Neural-network predictions (not first-principles results):

crystalline MoTa/a-ZrO₂ stack, interfacial oxygen 4.5 nm⁻² / ML-DFT-r2SCAN (remark: a learned potential made the glass) / unrelaxed work of separation: 3.15 J/m²
amorphous Nb43Ti41Te16 oxide / ML-r2SCAN+rVV10 (remark: a learned potential made the glass) / formation energy: -2.76 eV/atom
Ti(0001) on LaPO4(010) (monazite structure) / ML-r2SCAN+rVV10 with HSE06 band edges / electron barrier: 2.64 eV
monolayer α-In₂Se₃ (octahedral In down) supported on Pd(111) / ML-r2SCAN+rVV10 / unrelaxed work of separation: 1.64 J/m²
SiN2S3O14 (P321) / ML-DFT-r2SCAN / hole mass: 13.5 m_e
monolayer ZrNCl supported on Cd(101̄0) / ML-r2SCAN+rVV10 with HSE06 band edges (remark: this method failed a lab check) / electron barrier: 0.16 eV
Ga₂Gd₆N₇U₃ (No. 221), (001)-oriented surface / ML-DFT-r2SCAN / work function: 2.63 eV
hcp Er(101̄0)/cubic Li₂Se(110) / ML-r2SCAN+rVV10 with HSE06 band edges (remark: this method failed a lab check; 4f levels left out) / electron barrier: 0.67 eV
Si(110) covered by TiN, with Ag segregated at the interface / ML-r2SCAN with HSE06 band edges (remark: this method failed a lab check) / electron barrier: 0.52 eV
Cl₁₀OTc₂Tl₄ (No. 139) / ML-r2SCAN+rVV10 / mean electron effective mass: 7.8 m_e
Sr3NdGa3Sb3S14 (C2/c) / ML-DFT-r2SCAN / shear modulus: 19.3 GPa
CaClO₂Sb (No. 63), (110)-oriented surface / ML-r2SCAN+rVV10 / ionization energy: 5.52 eV
YbSi2 (I41/amd), (211) surface / ML-DFT-r2SCAN / surface energy: 0.91 J/m2
CuGeNiZn (No. 26) / ML-DFT-r2SCAN / formation energy: -0.10 eV/atom
β-Al₀.₅In₀.₂₅Ga₁.₂₅O₃/β-In₀.₂₅Al₀.₇₅GaO₃, strained to β-Al₀.₂₅In₀.₂₅Ga₁.₅O₃ (2̄01) / an ML model of a dielectric-dependent hybrid + spin-orbit coupling (remark: this method failed a lab check) / electron barrier from the first layer into the second: 0.24 eV
CdS(0001) covered by V₃Pd / ML-r2SCAN with HSE06 band edges (remark: this method failed a lab check) / electron barrier: -0.20 eV